Estimates, from a fitted model

ML-estimated modulus of elasticity [GPa]:
Ti0.94In0.06 120
hexagonal intermetallic Ta0.38Mn2.62 (P63/mmc) 210
intermetallic Hf0.12Ti0.88 120
aluminum phosphide (Al6P) 100
AgGeIrSe4 63
intermetallic SrFe2 66
rhodium iron carbide (RhFe3C) 210
titanium vanadium carbide (Ti0.79V0.21C) 470
intermetallic GaAg3 73
Cu6Si5 150
Zn3TeS2 80
ordered Sr0.5Ca0.5Ga2O4 110
Zr2SbC 200
intermetallic Gd0.96Ce0.04Ni3 140
intermetallic Ca5Ga3Ni2 56
Ta0.33Fe0.176Er0.044Al0.45 240
iron manganese nitride (Fe0.06Mn1.94N0.914) 210
Sb0.196NbN0.784 300
cesium aluminum chromium fluoride (Cs3Al3CrF15) 61
cubic intermetallic Al0.72Fe0.28 (Fm-3m) 200
NiCo0.1Fe1.9Si 200
hafnium zirconium carbide (Hf0.2Zr0.8C0.967) 410
Sr2HN 77
titanium germanide (TiGe) 200
Mn3Pd2 150
Sc0.43Yb1.57Si2O7 190
Ti0.17O0.79Nb0.04N0.9F0.1 32
Li6Hf3GdPO13 150
titanium cadmium nickel antimonide (TiCdNi2Sb2) 120
intermetallic CeV2 50
Sc3TaO7 (Fm-3m) 240
cubic intermetallic Ti0.99W0.01Rh (Fm-3m) 140